# Properties predicted by machine learning for possibly hypothetical materials

We ran ML-r2SCAN+rVV10 on the (010) face of LiTa2CN5 (Cc) and found that its surface energy is 1.51 J/m2.
We ran ML-HSE06 on a learned potential's paths on vacancy-mediated Cs self-diffusion in CsThSe2F (P21/m) (ion charge: 1, path: the easiest) and found that its migration barrier is 0.63 eV.
When the (110) face of Ba8TlRh7F40 (P-1) is calculated with ML-DFT (r2SCAN), the surface energy is 0.50 J/m2.
We ran ML-r2SCAN with HSE06's shift on amorphous (Ta0.91Nb0.09)2O5 (remark: a learned potential made the glass; this method failed a lab check) and found that its estimated Tauc gap is 4.54 eV.
We ran ML-DFT (PBEsol) on the (20-25) face of Pb4PtTi3O14 (R-3m) and found that its surface energy is 0.87 J/m2.
When BaCo2SnPd (I4mm) is calculated with ML-DFT (r2SCAN), the estimated band gap is 0.00 eV.
When LiCdTlS3 (P-4) is calculated with ML-DFT (r2SCAN), the estimated band gap is 1.46 eV.
When Fe5As3Se3 (Pmm2) (at 300 K) is calculated with ML-DFT (r2SCAN), the isotopically pure lattice thermal conductivity is 7.6 W/(m K).
When the (105) face of Pt3CTe (I4/mmm) is calculated with ML-DFT (r2SCAN), the adsorption energy of F by r2SCAN is -0.23 eV.
We ran ML-r2SCAN+rVV10 on NaErS2(10-14) (R-3m) grown on SrN2O6(100) (Pa-3) (remark: this method failed a lab check) and found that its work of separation is 0.39 J/m².
We ran ML-DD-r2SCANH with spin-orbit coupling on KLi2Te6Cl9 (P1) and found that its estimated band gap is 2.16 eV.
We ran ML-DFT (r2SCAN) on NaRaH3 (Pm-3m) and found that its estimated band gap is 2.96 eV.